{"formula": "La5GaNi3Bi", "sg": "P4/mmm", "xc": "ML-DFT (r2SCAN)", "interband ε2 (1 eV)": 30}
{"formula": "Ca3Ag3Sb2", "sg": "P4_2/nmc", "xc": "ML-r2SCAN+rVV10", "mean sound speed [km/s]": 2.4}
{"formula": "CdSnBiSb", "sg": "R3m", "xc": "ML-r2SCAN+rVV10", "permittivity at 633 nm (ε1)": 9}
{"formula": "Ca4Pd3Ga", "sg": "Pmm2", "xc": "ML-DFT (r2SCAN)", "density [g/cm³]": 4.7}
{"formula": "Ba2Pt2In", "sg": "Immm", "xc": "ML-DFT (r2SCAN)", "interband ε2 (2 eV)": 12}
{"formula": "Mg9TiAg6Pd4W", "sg": "P4/nmm", "xc": "ML-DFT (r2SCAN)", "cohesive energy with spin-orbit coupling [eV/atom]": 3.2}
{"formula": "Y5PtGa2", "sg": "P6_3/mmc", "xc": "ML-DFT (r2SCAN)", "elastic constant (C44) [GPa]": 32}
{"formula": "Hf2N2S(01-11)/TeO2(101) interface", "xc": "ML-r2SCAN+rVV10 with HSE06 band edges", "conduction offset (film less substrate) [eV]": -0.5}